Learned estimates of DFT results for real and hypothetical materials.

Q: What does ML-r2SCAN+rVV10 give for amorphous Hf74Al22Si4 oxide (remark: a learned potential made the glass)?
A: The Young's modulus is 150 GPa.

Task: estimate the ML-r2SCAN+rVV10 result for amorphous Ge0.22Te0.19Se0.59 (remark: a learned potential made the glass).
Answer: Young's modulus 15 GPa

Q: What does ML-r2SCAN+rVV10 give for amorphous Mo93Si7 oxide (remark: a learned potential made the glass)?
A: The Young's modulus is 41 GPa.

Task: estimate the ML-r2SCAN+rVV10 result for amorphous Bi0.1Te0.86S0.04 (remark: a learned potential made the glass).
Answer: Young's modulus 20 GPa

Q: What does ML-r2SCAN+rVV10 give for amorphous B0.92Zn0.08O1.46 (remark: a learned potential made the glass)?
A: The Young's modulus is 37 GPa.

Q: What does ML-r2SCAN+rVV10 give for amorphous Se11Te89 (remark: a learned potential made the glass)?
A: The Young's modulus is 19 GPa.

Task: estimate the ML-r2SCAN+rVV10 result for amorphous Pd0.07B0.51H0.42 (ρ = 1.426 g/cm³) (remark: a learned potential made the glass).
Answer: Young's modulus 56 GPa

Task: estimate the ML-r2SCAN+rVV10 result for amorphous Ta0.45Sr0.32Si0.23O1.905 (remark: a learned potential made the glass).
Answer: Young's modulus 70 GPa

Q: What does ML-r2SCAN give for amorphous Ta0.65La0.22Mg0.13 (remark: a learned potential made the glass; the modulus is about 15% above a fully relaxed glass's)?
A: The Young's modulus is 65 GPa.

Task: estimate the ML-r2SCAN+rVV10 result for amorphous hafnium lanthanum oxynitride (La/(Hf+La) = 0.33, N/(N+O) = 0.32) (remark: a learned potential made the glass).
Answer: Young's modulus 119 GPa

Q: What does ML-r2SCAN+rVV10 give for amorphous In72Ir22Ga6 oxide (remark: a learned potential made the glass)?
A: The Young's modulus is 102 GPa.

Q: What does ML-r2SCAN+rVV10 give for amorphous Cu72B28 oxynitride with 38% N (remark: a learned potential made the glass)?
A: The Young's modulus is 70 GPa.

Task: estimate the ML-r2SCAN+rVV10 result for amorphous Zn0.84Y0.16O1.08 (remark: a learned potential made the glass).
Answer: Young's modulus 90 GPa

Q: What does ML-r2SCAN give for amorphous Co0.52Ni0.37Zr0.11 (remark: a learned potential made the glass; the modulus is about 15% above a fully relaxed glass's)?
A: The Young's modulus is 139 GPa.

Q: What does ML-r2SCAN give for amorphous Co0.61Nb0.29W0.1 (remark: a learned potential made the glass; the modulus is about 15% above a fully relaxed glass's)?
A: The Young's modulus is 158 GPa.

Task: estimate the ML-r2SCAN+rVV10 result for amorphous Ge0.46Te0.2S0.34 (remark: a learned potential made the glass).
Answer: Young's modulus 29 GPa

Task: estimate the ML-r2SCAN+rVV10 result for amorphous Sn58Fe20Hf15Ga7 oxide (remark: a learned potential made the glass).
Answer: Young's modulus 128 GPa

Task: estimate the ML-r2SCAN+rVV10 result for amorphous In0.54Ga0.32Sn0.14O1.57 (remark: a learned potential made the glass).
Answer: Young's modulus 114 GPa

Task: estimate the ML-r2SCAN+rVV10 result for amorphous C-H-Si (34 at.% H and 15 at.% Si, balance C, ρ = 1.973 g/cm³) (remark: a learned potential made the glass).
Answer: Young's modulus 113 GPa

Task: estimate the ML-r2SCAN+rVV10 result for a-SiO2–Al2O3–B2O3 (76.5 mol% SiO2, 12.3 mol% Al2O3, 11.1 mol% B2O3) (remark: a learned potential made the glass).
Answer: Young's modulus 63 GPa

Q: What does ML-r2SCAN+rVV10 give for amorphous La0.67Hf0.33O1.665 (remark: a learned potential made the glass)?
A: The Young's modulus is 93 GPa.

Q: What does ML-r2SCAN+rVV10 give for amorphous Zn0.72Ta0.2Ga0.08O1.34 (remark: a learned potential made the glass)?
A: The Young's modulus is 92 GPa.

Q: What does ML-r2SCAN+rVV10 give for amorphous Si57Ni16Ca15Na12 oxide (remark: a learned potential made the glass)?
A: The Young's modulus is 65 GPa.

Q: What does ML-r2SCAN+rVV10 give for amorphous In0.73Ga0.19Si0.08O1.54 (remark: a learned potential made the glass)?
A: The Young's modulus is 105 GPa.

Q: What does ML-r2SCAN+rVV10 give for amorphous Y68H32 at 2.213 g/cm³ (remark: a learned potential made the glass)?
A: The Young's modulus is 55 GPa.

Task: estimate the ML-r2SCAN+rVV10 result for amorphous Ge0.21Si0.21Te0.58 (remark: a learned potential made the glass).
Answer: Young's modulus 22 GPa

Q: What does ML-r2SCAN+rVV10 give for amorphous Bi14Se46S40 (remark: a learned potential made the glass)?
A: The Young's modulus is 14 GPa.

Task: estimate the ML-r2SCAN+rVV10 result for amorphous Ca0.47B0.36Al0.17O1.265 (remark: a learned potential made the glass).
Answer: Young's modulus 70 GPa

Task: estimate the ML-r2SCAN+rVV10 result for amorphous Sn0.57Na0.35Hf0.08O1.475 (remark: a learned potential made the glass).
Answer: Young's modulus 92 GPa

Task: estimate the ML-r2SCAN+rVV10 result for amorphous Ge0.73Hf0.27O2 (remark: a learned potential made the glass).
Answer: Young's modulus 67 GPa

Task: estimate the ML-r2SCAN result for amorphous Ni0.29Zn0.24B0.47 (remark: a learned potential made the glass; the modulus is about 15% above a fully relaxed glass's).
Answer: Young's modulus 147 GPa

Q: What does ML-r2SCAN+rVV10 give for amorphous Mo50Nb30Ta20 oxide (remark: a learned potential made the glass)?
A: The Young's modulus is 53 GPa.